Surrogate-model predictions

## zinc blende GaAs (F-43m), N–K complex (N_As–K_i)
ML-estimated hybrid DFT (HSE06) results
remark: shallow levels aren't counted
(+1/-1) CTL above the VBM: 1.25 eV

## alpha-quartz SiO2 (P3221), B on Si's site next to Ba on Si's site
ML-hybrid DFT (HSE06) results
remark: shallow levels aren't counted
(+1/0) CTL above the VBM: 1.23 eV

## β-Si3N4 (P63/m), B on Si's site next to Zr on Si's site
surrogate hybrid DFT (HSE06) results
remark: shallow levels aren't counted
(0/-1) CTL above the VBM: 0.91 eV

## tetragonal SnO, P–N complex (P_Sn–N_i)
surrogate hybrid DFT (HSE06) results
remark: shallow levels aren't counted
(+2/0) CTL above the VBM: 0.08 eV

## alpha-Ge, Cu–Li complex (Cu_Ge–Li_i)
ML-predicted hybrid DFT (HSE06) results
remark: shallow levels aren't counted
(0/-2) CTL above the VBM: 0.3 eV

## cubic Y2O3, Mo–P complex (Mo_Y–P_Y)
estimated hybrid DFT (HSE06) results
remark: shallow levels aren't counted
(+4/+3) CTL above the VBM: 2.1 eV

## baddeleyite (ZrO2), zirconium divacancy (V_Zr–V_Zr)
ML-predicted hybrid DFT (HSE06) results
remark: shallow levels aren't counted
(0/-1) CTL above the VBM: 1.71 eV

## zircon-type HfSiO4, Zn–vacancy complex (Zn_Hf–V_Hf)
ML-predicted hybrid DFT (HSE06) results
remark: shallow levels aren't counted
(-2/-4) CTL above the VBM: 2.35 eV

## diamond cubic Si (Fd-3m), interstitial O next to interstitial vanadium (V, which isn't a vacancy)
ML-hybrid DFT (HSE06) results
remark: shallow levels aren't counted
(+2/+1) CTL above the VBM: 0.22 eV

## HfZrO4 (Pc), P–Si complex (P_Hf–Si_Hf), chemically ordered alloy
ML-estimated hybrid DFT (HSE06) results
remark: shallow levels aren't counted
(+2/+1) CTL above the VBM: 0.84 eV

## wurtzite GaN (P63mc), B on Ga's site next to interstitial Cu
ML-predicted hybrid DFT (HSE06) results
remark: shallow levels aren't counted
(+1/-1) CTL above the VBM: 2.97 eV

## wurtzite AlN, W–Li complex (W_Al–Li_i)
estimated hybrid DFT (HSE06) results
remark: shallow levels aren't counted
(+2/+1) CTL above the VBM: 3.2 eV

## monoclinic HfO2, As–Cu complex (As_Hf–Cu_i)
ML-predicted hybrid DFT (HSE06) results
remark: shallow levels aren't counted
(0/-2) CTL above the VBM: 4.48 eV

## CaF2 (Fm-3m), P–Sc complex (P_Ca–Sc_Ca)
estimated hybrid DFT (HSE06) results
remark: shallow levels aren't counted
(+4/+2) CTL above the VBM: 3 eV

## anatase TiO2 (I41/amd), vacancy of Ti next to interstitial C
ML-hybrid DFT (HSE06) results
remark: shallow levels aren't counted
(0/-2) CTL above the VBM: 3.55 eV

## tetragonal rutile SnO2, Be–Li complex (Be_Sn–Li_i)
ML-estimated hybrid DFT (HSE06) results
remark: shallow levels aren't counted
(+1/0) CTL above the VBM: 0.64 eV

## zircon-type ZrSiO4, Ba–Fe complex (Ba_Zr–Fe_Si)
ML-estimated hybrid DFT (HSE06) results
remark: shallow levels aren't counted
(-1/-2) CTL above the VBM: 1.85 eV

## A-La2O3, Si–H complex (Si_La–H_i)
estimated hybrid DFT (HSE06) results
remark: shallow levels aren't counted
(+2/0) CTL above the VBM: 3.14 eV

## corundum (Al2O3), P–Zr complex (P_Al–Zr_Al)
estimated hybrid DFT (HSE06) results
remark: shallow levels aren't counted
(-1/-2) CTL above the VBM: 6.67 eV

## 3C-SiC (F-43m), B on C's site next to Sb on C's site
estimated hybrid DFT (HSE06) results
remark: shallow levels aren't counted
(+2/+1) CTL above the VBM: 0.16 eV

## β-Ga2O3 (C2/m), Mg on Ga's site next to interstitial Na
ML-hybrid DFT (HSE06) results
remark: shallow levels aren't counted
(+1/0) CTL above the VBM: 0.44 eV

## C (Fd-3m), Ag on C's site next to interstitial Li
ML-hybrid DFT (HSE06) results
remark: shallow levels aren't counted
(-1/-2) CTL above the VBM: 3.33 eV

## rutile GeO2 (P42/mnm), Ge–Mn complex (Ge_i–Mn_i)
ML-predicted hybrid DFT (HSE06) results
remark: shallow levels aren't counted
(+1/0) CTL above the VBM: 3.6 eV

## wurtzite ZnO (P63mc), F–Fe complex (F_O–Fe_i)
ML-hybrid DFT (HSE06) results
remark: shallow levels aren't counted
(+2/+1) CTL above the VBM: 1.87 eV

## ceria (CeO2) (Fm-3m, cubic), complex formed by a germanium-on-cerium substitution and a lanthanum-on-cerium substitution
ML-hybrid DFT (HSE06) results
remark: shallow levels aren't counted
(+2/+1) CTL above the VBM: 0.44 eV

## periclase (MgO), Re–Sc complex (Re_Mg–Sc_Mg)
ML-hybrid DFT (HSE06) results
remark: shallow levels aren't counted
(+1/0) CTL above the VBM: 5.31 eV

## B3 AlAs, Ge–vacancy complex (Ge_Al–V_Al)
ML-estimated hybrid DFT (HSE06) results
remark: shallow levels aren't counted
(-1/-2) CTL above the VBM: 1.08 eV

## 2H-WSe2 (P63/mmc), Mg on W's site next to O on Se's site
estimated hybrid DFT (HSE06) results
remark: shallow levels aren't counted
(-1/-2) CTL above the VBM: 0.68 eV

## h-BN, Sr–H complex (Sr_B–H_i)
surrogate hybrid DFT (HSE06) results
remark: shallow levels aren't counted
(0/-1) CTL above the VBM: 4.53 eV

## Si2N2O (Cmc21), F on O's site next to K on Si's site
ML-estimated hybrid DFT (HSE06) results
remark: shallow levels aren't counted
(-1/-2) CTL above the VBM: 2.46 eV

## bixbyite In2O3 (Ia-3), As on O's site next to Mg on In's site
estimated hybrid DFT (HSE06) results
remark: shallow levels aren't counted
(+4/+2) CTL above the VBM: 1.58 eV

## InGaZnO4 (P2/m), Mn–Y complex (Mn_In–Y_Ga), chemically ordered alloy
surrogate hybrid DFT (HSE06) results
remark: shallow levels aren't counted
(+2/+1) CTL above the VBM: 0.25 eV